A P vacancy in MgAlPSe (space group R3m, no. 160) was studied in ML-DD-RSH-CAM (remark: further charges may be stable), where its (+/0) charge transition level above the VBM equals 2.19 eV.
OsC4O4Cl2 (space group C2/c) was studied in ML-r2SCAN+rVV10, where its formation energy equals -0.77 eV per atom.
Re(0001) [P6_3/mmc] on Ca4As2O(001) [I4/mmm] was studied in ML-r2SCAN+rVV10 with HSE06 band edges (remark: this method failed a lab check), where its n-type barrier height equals 0.10 eV.
F substituting for O in SmTaO4 (samarium orthotantalate) (space group C2, no. 5) was studied in ML-hybrid DFT (HSE06) (remark: further charges may be stable; 4f levels left out), where its (+/0) charge transition level above the VBM equals 4.61 eV.
ZnAlSbTe (space group Imm2, no. 44) was studied in ML-DFT (r2SCAN), where its formation energy equals -0.39 eV per atom.
Within ML-r2SCAN+rVV10, BL ZnSO3(H2O) (remark: this method failed a lab check) is found to have a W_sep of 0.365 J m-2.
Within ML-r2SCAN+rVV10 with HSE06 band edges, Co substituting for Mg in MgCrO4 (magnesium chromate(VI)) (space group Ama2, no. 40) (remark: further charges may be stable) is found to have a (0/-) charge transition level above the VBM of 3.84 eV.
Within ML-hybrid DFT (HSE06), N substituting for O in Sr2Zr3O8 (space group C2/m, no. 12) (remark: further charges may be stable) is found to have a (0/-) charge transition level above the VBM of 1.99 eV.